Machine-learning estimates, not calculations

Im-3m K(100) on Pm-3m Cu3Au(100) was studied in surrogate r2SCAN+rVV10, where its interfacial work of separation equals 1.21 J m-2. Within surrogate r2SCAN+rVV10, a film of tetragonal TiAl (110) on γ-Ni (110) is found to have an interfacial work of separation of 4.41 J m-2. Fd-3m SrPd2(111) on Pm-3m ZrIr3(100) was studied in surrogate r2SCAN+rVV10, where its interfacial work of separation equals 2.92 J m-2. Within surrogate r2SCAN+rVV10, a film of α-Co2Si (101) on rhombohedral CdCl2 (0001) (remark: this method failed a lab check: work of separation) is found to have an interfacial work of separation of 0.54 J m-2.